ML estimates for known or invented materials.

When CoSi on SiGe(001) is calculated with ML-r2SCAN with HSE06 band edges (remark: this method failed a lab check), the electron barrier is 0.8 eV.

When CoGa3 on GaAs(001) is calculated with ML-r2SCAN with HSE06 band edges (remark: this method failed a lab check), the electron barrier is 0.6 eV.

When Mo2B on 3C-SiC(110) is calculated with ML-r2SCAN with HSE06 band edges (remark: this method failed a lab check), the electron barrier is 0.5 eV.

We ran ML-r2SCAN with HSE06 band edges on the interface between PdCoO2 and Si (110), with segregated Sc (remark: this method failed a lab check) and found that its electron barrier is 0.2 eV.

When TiPt3 on AlAs(001) is calculated with ML-r2SCAN with HSE06 band edges (remark: this method failed a lab check), the electron barrier is 0.9 eV.

When NiAs2 on AlN(000-1) is calculated with ML-r2SCAN with HSE06 band edges (remark: this method failed a lab check), the electron barrier is 3.0 eV.

We ran ML-r2SCAN with HSE06 band edges on the interface between TiZn3 and ZnS (110) (remark: this method failed a lab check) and found that its electron barrier is 1.3 eV.

When the interface between Yb and c-BN (110) is calculated with ML-r2SCAN with HSE06 band edges (remark: this method failed a lab check), the electron barrier is 2.3 eV.